Estimates for ideal, clean interfaces

Ag(100) [Fm-3m] on LiCl(100) [Fm-3m] / estimated r2SCAN+rVV10 (remark: this method failed a lab check: work of separation) / work of separation: 0.4 J/m²
Sc3InN(110) [Pm-3m] on TbHg(110) [Pm-3m] / estimated r2SCAN+rVV10 / work of separation: 2.15 J/m²
Pm-3m CoAl(111) on Pnma NiGe(001) / estimated r2SCAN+rVV10 / work of separation: 3.81 J/m²
Pm-3n V3Sn(100) on I4/mmm In(110) / estimated r2SCAN+rVV10 / work of separation: 2.14 J/m²
LaRh(010) [Cmcm] on TiAlN2(001) [P4/mmm] [rock salt (100)] / estimated r2SCAN+rVV10 / work of separation: 2.12 J/m²
NbB2(0001) [P6/mmm] on Ti5Si3(10-10) [P63/mcm] / estimated r2SCAN+rVV10 / work of separation: 5.23 J/m²
PtCoO2(11-20) [R-3m] on WTe2(001) [Pmn21] / estimated r2SCAN+rVV10 / work of separation: 0.97 J/m²
BaBiO3(010) [C2/m] on C(110) [Fd-3m] / estimated r2SCAN+rVV10 / work of separation: 2.22 J/m²
PbClF(001) [P4/nmm] on TiS3(001) [P21/m] / estimated r2SCAN+rVV10 / work of separation: 0.23 J/m²
FeB(210) [Pnma] on Th(100) [Fm-3m] / estimated r2SCAN+rVV10 / work of separation: 3.21 J/m²
PdGa(111) [P213] on Fe(110) [Im-3m] / estimated r2SCAN+rVV10 / work of separation: 3.26 J/m²
V2GaC(0001) [P63/mmc] on GaF3(10-14) [R-3c] / estimated r2SCAN+rVV10 (remark: this method failed a lab check: work of separation) / work of separation: 2.64 J/m²